Rh₄Cu₃ (No. 166) by ML-r²SCAN → permittivity at 633 nm (ε1) -23.6
Ti₄NbPd₅ (No. 139) by ML-r²SCAN → permittivity at 633 nm (ε1) -6.7
Sc₂P₁₆Cu (No. 160) by ML-r²SCAN → permittivity at 633 nm (ε1) 12.3
Mg4RuPtSn2 (P-6m2) by ML-r²SCAN → permittivity at 633 nm (ε1) 1.0
Mg₁₄NiTi (No. 38) by ML-r²SCAN → permittivity at 633 nm (ε1) -24.9
Ca₃Pt₈Ag (No. 160) by ML-r²SCAN → permittivity at 633 nm (ε1) -8.1
Pd₂NiBi₂ (No. 12) by ML-r²SCAN → permittivity at 633 nm (ε1) -8.0
TiAl4 (I4/mmm) by ML-r²SCAN → permittivity at 633 nm (ε1) 1.3
WMnPdIr (I-4m2) by ML-r²SCAN → permittivity at 633 nm (ε1) 9.6
YRh₄Ga₂In (No. 166) by ML-r²SCAN → permittivity at 633 nm (ε1) 3.5
LaMgZnIn (No. 216) by ML-r²SCAN → permittivity at 633 nm (ε1) -4.8
La₂Cu₃ZnGa₄ (No. 115) by ML-r²SCAN → permittivity at 633 nm (ε1) -3.5
BaRuRhSi₂ (No. 119) by ML-r²SCAN → permittivity at 633 nm (ε1) 3.9
Y₂RuSi (No. 225) by ML-r²SCAN → permittivity at 633 nm (ε1) 0.4
Tb₅S₂ (No. 15) by ML-r²SCAN → permittivity at 633 nm (ε1) -1.1
PtZnIn (No. 216) by ML-r²SCAN → permittivity at 633 nm (ε1) -17.3
Sc₆CP₂S₃ (No. 12) by ML-r²SCAN → permittivity at 633 nm (ε1) 7.8
Y₂MgO₃ (No. 74) by ML-r²SCAN → permittivity at 633 nm (ε1) -3.0
Sc₂Rh₅Ge (No. 146) by ML-r²SCAN → permittivity at 633 nm (ε1) 4.4
Ga₄FeSe₂ (No. 63) by ML-r²SCAN → permittivity at 633 nm (ε1) 13.0
Sr₇Ag₂Au₂ (No. 44) by ML-r²SCAN → permittivity at 633 nm (ε1) -9.5
Sc2Mn12Sn3IrOs (Fm-3m) by ML-r²SCAN → permittivity at 633 nm (ε1) 3.0
Hf₂Ta₄VW₆ (No. 8) by ML-r²SCAN → permittivity at 633 nm (ε1) -0.6
Mg₁₆Al₆Si₃Pt₆ (No. 119) by ML-r²SCAN → permittivity at 633 nm (ε1) -2.9